tetragonal Ge5As12P12Se10S5 (P-4) | ML-DFT-r2SCAN | G: 13 GPa